Estimates from a network trained on simulations for possibly hypothetical materials:

RhScCl6 in #174 was studied in ML-hybrid DFT (HSE06), where its predicted VBM–CBM gap equals 3.3 eV.
HgCdS2 in #122 was studied in ML-DD-r2SCANH with spin-orbit coupling, where its predicted VBM–CBM gap equals 1.4 eV.
La3AlIn5 in P3m1 was studied in ML-hybrid DFT (HSE06), where its predicted VBM–CBM gap equals 0.0 eV.
KNiUTe3 in Cmmm was studied in ML-hybrid DFT (HSE06), where its predicted VBM–CBM gap equals 0.1 eV.
MgZnSi2P4 in I-4 was studied in an ML model of an optimally tuned hybrid with spin-orbit coupling, where its predicted VBM–CBM gap equals 2.2 eV.
Within ML-hybrid DFT (HSE06), Na11MnZn2Sn2O22 in #21 is found to have a predicted VBM–CBM gap of 1.5 eV.
AcZrO2N in #62 was studied in ML-hybrid DFT (HSE06), where its predicted VBM–CBM gap equals 2.6 eV.
In8Te3S9 in #14 was studied in ML-G0W0 with spin-orbit coupling, where its predicted VBM–CBM gap equals 2.0 eV.
Al2GeS in Pna21 was studied in ML-hybrid DFT (HSE06), where its predicted VBM–CBM gap equals 2.0 eV.
Within ML-hybrid DFT (HSE06), Ca2Ir4PtB4 in #69 is found to have a predicted VBM–CBM gap of 0.0 eV.
Within ML-DD-r2SCANH with spin-orbit coupling, TlTaV2O8 in #73 is found to have a predicted VBM–CBM gap of 4.7 eV.
Within ML-hybrid DFT (HSE06), Sr3V4CoP2O16 in #21 is found to have a predicted VBM–CBM gap of 2.7 eV.
Within ML-hybrid DFT (HSE06), Cs3VFePbI9 in #5 is found to have a predicted VBM–CBM gap of 2.1 eV.
Ba2PtSi2O7 in P-421m was studied in ML-hybrid DFT (HSE06), where its predicted VBM–CBM gap equals 3.6 eV.
Within ML-hybrid DFT (HSE06), SeTa2F12 in #2 is found to have a predicted VBM–CBM gap of 5.7 eV.
Within ML-hybrid DFT (HSE06), Sr2SbAlO5 in P21/c is found to have a predicted VBM–CBM gap of 4.3 eV.
Within ML-hybrid DFT (HSE06), Cs3AcBi2O6 in #164 is found to have a predicted VBM–CBM gap of 4.0 eV.
Ca2SrS3 in Cc was studied in ML-hybrid DFT (HSE06), where its predicted VBM–CBM gap equals 3.8 eV.
C16H8O8Th in #15 was studied in ML-hybrid DFT (HSE06), where its predicted VBM–CBM gap equals 4.0 eV.
Within ML-DD-r2SCANH with spin-orbit coupling, SrAu2P4 in #70 is found to have a predicted VBM–CBM gap of 0.7 eV.
Within ML-hybrid DFT (HSE06), C16H14N2O in #11 is found to have a predicted VBM–CBM gap of 3.4 eV.
Within ML-hybrid DFT (HSE06), YGaS3 in #2 is found to have a predicted VBM–CBM gap of 3.0 eV.
AcGa(PO4)2 in Pmn21 was studied in ML-hybrid DFT (HSE06), where its predicted VBM–CBM gap equals 6.5 eV.
C14H17FP2O2S in #4 was studied in ML-hybrid DFT (HSE06), where its predicted VBM–CBM gap equals 4.8 eV.